Surrogate-model predictions for possibly hypothetical materials

Ta5CrNi5B2As2 (P4/mmm, no. 123) was studied in ML-r2SCAN, where its cohesive energy E_c equals 6.08 eV per atom.
V_La[0] in La2CuBeS5 (Cmc21, no. 36) (La-rich limit) was studied in ML-r2SCAN, where its formation energy without structural relaxation equals 8.7 eV.